Y3SeNS2 [C2/m], antisite N on the S sublattice, in the growth that favours it most
functional: ML-r²SCAN with HSE06 band edges
remark: further charges may be stable
formation energy E_f of the defect with charge 0 for a Fermi level at the top of the valence band: 2.44 eV